Estimates for ideal, clean interfaces

Formula & Method & Remark & Result \\
\hline
V2B3(010)/CsH(100) & ML-r2SCAN+rVV10 & this method failed a lab check: work of separation & work per unit area to separate the interface into two free surfaces 0.84 J/m^2 \\
hexagonal NbN(10-10)/Ta5Ge3(110) & ML-r2SCAN+rVV10 & - & work per unit area to separate the interface into two free surfaces 3.31 J/m^2 \\
Pbcn W2C(010) on Pm-3m PrMg(100) & ML-r2SCAN+rVV10 & - & work per unit area to separate the interface into two free surfaces 3.51 J/m^2 \\
interface between Al(111) and zinc blende-type SiC(110) & ML-r2SCAN+rVV10 & this method failed its lab check & reversible work per unit area to separate the interface into two free surfaces 2.59 J/m^2 \\
Pd7Se4(100)/GeAsSe(001) & ML-r2SCAN+rVV10 & this method failed a lab check: work of separation & work per unit area to separate the interface into two free surfaces 0.97 J/m^2 \\
ThGe(100)/BiOF(001) & ML-r2SCAN+rVV10 & this method failed a lab check: work of separation & work per unit area to separate the interface into two free surfaces 0.95 J/m^2 \\
PtCoO2(0001)/RuGa2(010) & ML-r2SCAN+rVV10 & this method failed a lab check: work of separation & work per unit area to separate the interface into two free surfaces 5.02 J/m^2 \\
CaAg(010)/Ni3B(010) & ML-r2SCAN+rVV10 & - & work per unit area to separate the interface into two free surfaces 2.63 J/m^2 \\